Surrogate-model predictions

## monoclinic HfO2 (space group P21/c), As on Hf's site next to S on O's site
ML-estimated HSE06 hybrid DFT results
Eb (isolated defects minus complex) for As_Hf⁺¹ + S_O⁺⁴ ⇌ (As_Hf–S_O)⁺⁵: 0.8 eV

## hexagonal GaN, complex of Na at an interstitial site and a Sc substitutional on Ga (Na_i–Sc_Ga)
surrogate HSE06 hybrid DFT results
Eb (isolated defects minus complex) for neutral pair from neutral constituents: 0.11 eV

## 4H-SiC, complex of Cu at an interstitial site and a C antisite on the Si site (Cu_i–C_Si)
surrogate HSE06 hybrid DFT results
Eb (isolated defects minus complex) for n-type limit, EF = Ec: 1.47 eV

## 2H-MoS2 (space group P63/mmc, no. 194), complex of a Zn substitutional on Mo and a Ca substitutional on Mo (Zn_Mo–Ca_Mo)
ML-HSE06 hybrid DFT results
Eb (isolated defects minus complex) for Ca_Mo⁻¹ + Zn_Mo⁻¹ ⇌ (Ca_Mo–Zn_Mo)⁻²: 0.84 eV

## cubic CdTe (space group F-43m, no. 216), P hopping between interstitial positions, zinc-blende, charge state +5
ML-predicted r2SCAN meta-GGA results
migration barrier: 1.69 eV

## cubic MgO (space group Fm-3m, no. 225), complex of a Se substitutional on O and a Cu substitutional on Mg (Se_O–Cu_Mg)
ML-predicted HSE06 hybrid DFT results
Eb (isolated defects minus complex) for neutral pair from neutral constituents: 0.9 eV

## tetragonal GeO2 (space group P42/mnm, no. 136), Fe hopping between interstitial positions, rutile, charge state 0
ML-estimated r2SCAN meta-GGA results
migration barrier: 0.39 eV

## rutile (TiO2), complex of a Cu substitutional on Ti and a C substitutional on O (Cu_Ti–C_O)
ML-predicted HSE06 hybrid DFT results
Eb (isolated defects minus complex) for C_O⁺⁶ + Cu_Ti⁻² ⇌ (C_O–Cu_Ti)⁺⁴: 1.77 eV